Estimates for ideal, clean interfaces

Q: What does surrogate r²SCAN+rVV10 give for ZrB12(110) [Fm-3m] on top of Rb2Te(110) [Fm-3m] (remark: this method failed a lab check: work of separation)?
A: The work of separation is 0.9 J/m².

Task: estimate the surrogate r²SCAN+rVV10 result for SrHg(100) [Pm-3m] on top of TiAl(110) [P4/mmm].
Answer: work of separation 2.2 J/m²

Task: estimate the surrogate r²SCAN+rVV10 result for PdSi(011) [Pnma] on top of Pd(111) [Fm-3m].
Answer: work of separation 3.8 J/m²

Task: estimate the surrogate r²SCAN+rVV10 result for LaCd(100) [Pm-3m] on top of V3B2(100) [P4/mbm].
Answer: work of separation 2.9 J/m²

Task: estimate the surrogate r²SCAN+rVV10 result for AuI(001) [P42/ncm] on top of CdTe(100) [F-43m].
Answer: work of separation 0.2 J/m²

Q: What does surrogate r²SCAN+rVV10 give for MoP(10-10) [P-6m2] on top of SrHg(110) [Pm-3m]?
A: The work of separation is 2.2 J/m².

Q: What does surrogate r²SCAN+rVV10 give for PtSn2(111) [Fm-3m] on top of Ta2Si(112) [I4/mcm]?
A: The work of separation is 2.7 J/m².

Task: estimate the surrogate r²SCAN+rVV10 result for Ti2AlN(0001) [P63/mmc] on top of V2C(010) [Pbcn].
Answer: work of separation 5 J/m²

Task: estimate the surrogate r²SCAN+rVV10 result for HfMo2(110) [Fd-3m] on top of Sb2Te(0001) [P-3m1].
Answer: work of separation 2.6 J/m²

Task: estimate the surrogate r²SCAN+rVV10 result for Nb3Pt(110) [Pm-3n] on top of PtGe2(110) [Pnnm].
Answer: work of separation 3.6 J/m²

Task: estimate the surrogate r²SCAN+rVV10 result for Ti2GaN(0001) [P63/mmc] on top of Cs(110) [Im-3m].
Answer: work of separation 0.8 J/m²

Task: estimate the surrogate r²SCAN+rVV10 result for Zn(0001) [P63/mmc] on top of Ir4Si5(001) [P21/m].
Answer: work of separation 2.2 J/m²

Q: What does surrogate r²SCAN+rVV10 give for TaNi3(010) [Pmmn] on top of Cs2HgO2(101) [I4/mmm] (remark: this method failed a lab check: work of separation)?
A: The work of separation is 1.3 J/m².

Task: estimate the surrogate r²SCAN+rVV10 result for WC(10-11) [P-6m2] on top of LuPd(110) [Pm-3m].
Answer: work of separation 3.2 J/m²

Q: What does surrogate r²SCAN+rVV10 give for ZrGe(001) [Pnma] on top of Al2O3(11-23) [R-3c] (remark: this method failed a lab check: work of separation)?
A: The work of separation is 1.3 J/m².

Q: What does surrogate r²SCAN+rVV10 give for P63/mmc Be(10-10) on Fm-3m Cs2TeBr6(111) (remark: this method failed a lab check: work of separation)?
A: The work of separation is 0.6 J/m².

Q: What does surrogate r²SCAN+rVV10 give for HoRh(111) [Pm-3m] on top of NdSe(100) [Fm-3m]?
A: The work of separation is 2.1 J/m².

Task: estimate the surrogate r²SCAN+rVV10 result for HfMo2(110) [Fd-3m] on top of CdS(11-20) [P63mc] (remark: this method failed a lab check: work of separation).
Answer: work of separation 2.4 J/m²

Task: estimate the surrogate r²SCAN+rVV10 result for WN(10-10) [P-6m2] on top of LaSn3(110) [Pm-3m].
Answer: work of separation 1.4 J/m²

Q: What does surrogate r²SCAN+rVV10 give for HfIr3(111) [Pm-3m] on top of Ni3S2(01-12) [R32]?
A: The work of separation is 3.4 J/m².

Q: What does surrogate r²SCAN+rVV10 give for Cu(111) [Fm-3m] on top of Co2B(101) [I4/mcm]?
A: The work of separation is 3.5 J/m².

Q: What does surrogate r²SCAN+rVV10 give for YP(100) [Fm-3m] on top of Sn(100) [I41/amd]?
A: The work of separation is 0.9 J/m².

Q: What does surrogate r²SCAN+rVV10 give for Hf2Si(001) [I4/mcm] on top of PtSb(10-11) [P63/mmc]?
A: The work of separation is 4.1 J/m².

Task: estimate the surrogate r²SCAN+rVV10 result for Im-3m Mo(110) on C2/m BiS2(10-1) (remark: this method failed a lab check: work of separation).
Answer: work of separation 3 J/m²

Q: What does surrogate r²SCAN+rVV10 give for Mo2N(001) [I41/amd] on top of GaAs(110) [F-43m] (remark: this method failed a lab check: work of separation)?
A: The work of separation is 1.8 J/m².

Q: What does surrogate r²SCAN+rVV10 give for FePt(001) [P4/mmm] on top of LiPd(10-10) [P-6m2]?
A: The work of separation is 3.8 J/m².

Q: What does surrogate r²SCAN+rVV10 give for MgPd(110) [Pm-3m] on top of K2Se(110) [Fm-3m] (remark: this method failed a lab check: work of separation)?
A: The work of separation is 0.7 J/m².

Q: What does surrogate r²SCAN+rVV10 give for HfB12(100) [Fm-3m] on top of MoP(10-10) [P-6m2]?
A: The work of separation is 2.8 J/m².

Q: What does surrogate r²SCAN+rVV10 give for Pbcn W2C(010) on P63/mcm Nb5N6(0001)?
A: The work of separation is 2.8 J/m².

Task: estimate the surrogate r²SCAN+rVV10 result for Co2FeAl(100) [Fm-3m] on top of Pt(111) [Fm-3m].
Answer: work of separation 4.9 J/m²

Q: What does surrogate r²SCAN+rVV10 give for P63mc MoN(10-11) on I4/mmm TaNi2(110)?
A: The work of separation is 3.9 J/m².

Q: What does surrogate r²SCAN+rVV10 give for B6As(10-11) [R-3m] on top of Sr2ZnN2(110) [I4/mmm]?
A: The work of separation is 1.7 J/m².